Estimates for ideal, clean interfaces

surrogate r²SCAN+rVV10 gives Im-3m Ta(111) on Pmn21 WTe2(001) an interfacial work of separation of 1.68 J/m^2.

surrogate r²SCAN+rVV10 gives AlGaAs2 (112) [zincblende (110)] with a SrTiO3 (100) overlayer an interfacial work of separation of 0.91 J/m^2.

surrogate r²SCAN+rVV10 predicts that Co2FeAl (100) with a LaPd3 (100) overlayer has an interfacial work of separation of 4.49 J/m^2.

surrogate r²SCAN+rVV10 predicts that CdAs2 (100) with a PtS2 (0001) overlayer has an interfacial work of separation of 0.55 J/m^2.

surrogate r²SCAN+rVV10 predicts that La2SiO5 (−101) with a Ta (110) overlayer (remark: this method failed a lab check: a work of adhesion's change between two substrates) has an interfacial work of separation of 1.58 J/m^2.

surrogate r²SCAN+rVV10 gives Ta5Ge3 (110) with a FeSn (10-10) overlayer an interfacial work of separation of 3.01 J/m^2.

surrogate r²SCAN+rVV10 predicts that Co2Si (001) with a MoB2 (10-14) overlayer has an interfacial work of separation of 4 J/m^2.

surrogate r²SCAN+rVV10 gives P4/mmm CuAu(101) on P-3m1 Sc2C(10-10) an interfacial work of separation of 2.57 J/m^2.

surrogate r²SCAN+rVV10 predicts that Ni2Si (100) with a Pt (111) overlayer (remark: this method has passed no lab check, and failed one on pairs that react) has an interfacial work of separation of 3.98 J/m^2.

surrogate r²SCAN+rVV10 predicts that W2C (101) with a TiSe2 (0001) overlayer has an interfacial work of separation of 2.14 J/m^2.

surrogate r²SCAN+rVV10 gives LaSF (001) with a RuO2 (110) overlayer (remark: this method failed a lab check: work of separation) an interfacial work of separation of 1.09 J/m^2.

surrogate r²SCAN+rVV10 gives ZnWO4 (010) with a Sc (0001) overlayer (remark: this method failed a lab check: a work of adhesion's change between two substrates) an interfacial work of separation of 3.27 J/m^2.

surrogate r²SCAN+rVV10 gives Cu2ZnGeSe4 (001) with a MgAs4 (100) overlayer an interfacial work of separation of 0.72 J/m^2.

surrogate r²SCAN+rVV10 predicts that La4Ti3O12 (01-12) with a SnO2 (101) overlayer has an interfacial work of separation of 1.41 J/m^2.

surrogate r²SCAN+rVV10 predicts that Pd (100) with a HfSi2 (021) overlayer has an interfacial work of separation of 4.35 J/m^2.

surrogate r²SCAN+rVV10 gives Ta2C (01−12) with a La (111) overlayer (remark: this method has passed no lab check, and failed one on pairs that react) an interfacial work of separation of 3 J/m^2.

surrogate r²SCAN+rVV10 gives SrBiO3 (10-1) with a NiMnSb (100) overlayer (remark: this method failed a lab check: work of separation) an interfacial work of separation of 3.14 J/m^2.

surrogate r²SCAN+rVV10 gives LaGaO3 (010) with a V (110) overlayer (remark: this method failed a lab check: a work of adhesion's change between two substrates) an interfacial work of separation of 4.13 J/m^2.

surrogate r²SCAN+rVV10 predicts that TiAlN2 (001) [rock salt (100)] with a Fe (110) overlayer has an interfacial work of separation of 2.99 J/m^2.

surrogate r²SCAN+rVV10 gives GaAs (110) with a Ti8Se3 (001) overlayer (remark: this method failed a lab check: work of separation) an interfacial work of separation of 1.86 J/m^2.

surrogate r²SCAN+rVV10 predicts that Pt (111) with a PdCu3 (100) overlayer has an interfacial work of separation of 4.06 J/m^2.

surrogate r²SCAN+rVV10 predicts that TiGa3 (112) with a LuIr2 (110) overlayer has an interfacial work of separation of 3.99 J/m^2.

surrogate r²SCAN+rVV10 predicts that O-ended PdCoO2 (0001) with a TiAl (101) overlayer (remark: this method has passed no lab check, and failed one on pairs that react) has an interfacial work of separation of 4.96 J/m^2.

surrogate r²SCAN+rVV10 predicts that SnS (100) with a CoSi (110) overlayer (remark: this method failed a lab check: work of separation) has an interfacial work of separation of 0.77 J/m^2.

surrogate r²SCAN+rVV10 predicts that ZnCl2 (110) with an Au (111) overlayer (remark: this method failed a lab check: work of separation) has an interfacial work of separation of 0.49 J/m^2.

surrogate r²SCAN+rVV10 predicts that AgGaTe2 (101) with a CuSe2 (010) overlayer (remark: this method failed a lab check: work of separation) has an interfacial work of separation of 0.32 J/m^2.

surrogate r²SCAN+rVV10 predicts that CaBr2 (010) with a hexagonal Co (0001) overlayer (remark: this method failed a lab check: work of separation) has an interfacial work of separation of 0.68 J/m^2.

surrogate r²SCAN+rVV10 gives Zn (10-10) with a Zr2Si (211) overlayer an interfacial work of separation of 2.62 J/m^2.

surrogate r²SCAN+rVV10 predicts that Cs2S (001) with a Ho2O2Se (0001) overlayer has an interfacial work of separation of 0.31 J/m^2.

surrogate r²SCAN+rVV10 gives CsAu (110) with an Ir3Ge7 (110) overlayer (remark: this method failed a lab check: work of separation) an interfacial work of separation of 1.19 J/m^2.

surrogate r²SCAN+rVV10 predicts that SrZn2As2 (10-11) with a La2O2S (01-11) overlayer has an interfacial work of separation of 1.16 J/m^2.

surrogate r²SCAN+rVV10 gives I41/amd TiO2(101) on Pbcm PbO(100) an interfacial work of separation of 0.39 J/m^2.